# Learned estimates of DFT results for possibly hypothetical materials

| Crystal | Space group | Functional | Shear modulus [GPa] |
|---|---|---|---|
| Fe9SiNi3B5 | P-6m2, #187 | ML-r²SCAN | 99 |
| Sr3Ag6Sn3Te4Se8 | P-1, #2 | ML-r²SCAN | 13.0 |
| Pd2CuSn4 | R-3m, #166 | ML-r²SCAN | 30.2 |
| Sr7Ti8Al14NiO45 | P21/m | ML-r²SCAN+U | 75 |